crystal  space group  system  theory  remark  result
amorphous Ba0.7Y0.3O1.15 on 4H-SiC  -  -  ML-r2SCAN with hybrid band edges  a learned potential made the glass; this method failed a lab check  conduction-edge offset (Ba$_{0.7}$Y$_{0.3}$O$_{1.15}$ minus 4H-SiC) -0.39 eV
β-Al1.25Ga0.75O3/β-Al1.25In0.5Ga0.25O3 on β-Ga2O3(010)  -  -  an ML model of a dielectric-dependent hybrid + spin-orbit coupling  this method failed a lab check  valence band offset of β-Al$_{1.25}$Ga$_{0.75}$O$_{3}$ with respect to β-Al$_{1.25}$In$_{0.5}$Ga$_{0.25}$O$_{3}$ 0.09 eV
Sr3La2Pb3  P63/mcm  -  ML-r2SCAN  -  plasma frequency 0.70 eV
Nb(110) on a ZrSiO$_{4}$(101) (zircon type) substrate  -  -  ML-r2SCAN+rVV10 with HSE06 band edges  -  electron Schottky barrier 2.02 eV
a-Co–Pd (64 at.% Co and 36 at.% Pd)  -  -  ML-r2SCAN  a learned potential made the glass  per-atom formation energy 0.13 eV/atom
Er$_{2}$HfS$_{5}$  Pnma  $\mathrm{Nb_{Hf}}$  ML-HSE06  further charges may be stable; 4f levels left out  (+/0) level relative to the valence band maximum 1.21 eV
Cr$_{2}$WO$_{7}$  Cm  neutral $\mathrm{V_{O}}$, O-rich conditions  ML-r2SCAN  -  E$_{f}$ 1.42 eV
TmGaSi$_{4}$Ni$_{8}$As  Pmn2$_{1}$  -  ML-HSE06  4f levels left out  predicted band-gap energy 0.00 eV